# Neural-network predictions for real and hypothetical materials

Ba12Mg2ZrAs8Te4 (P2), (0 1 1) facet; ML-r2SCAN; energy of hydrogen adsorption with the regularized-restored SCAN (r²SCAN) functional: -0.06 eV
Ti4MoAs2 (I4/mcm); ML-r2SCAN; G: 72 GPa
Sc2Si2O7 (C2/m), Zr replacing Sc; ML-r²SCAN with HSE06 band edges (remark: further charges may be stable); donor level (+1/0) above E_v: 5.37 eV
SrCoPdP2 (P4/nmm); ML-r2SCAN; G: 61 GPa